{"compound": "AlOF", "space_group": "R-3c", "method": "ML-HSE06", "high-frequency relative permittivity": 2.37}
{"compound": "GaO6Y3", "space_group": "P1, triclinic", "method": "ML-HSE06", "high-frequency relative permittivity": 3.62}
{"compound": "BiGaO3", "space_group": "R3c", "method": "ML-HSE06, on the structure from r²SCAN", "high-frequency relative permittivity": 5.27}
{"compound": "CdMg4S5", "space_group": "I-4, tetragonal", "method": "ML-HSE06", "high-frequency relative permittivity": 4.00}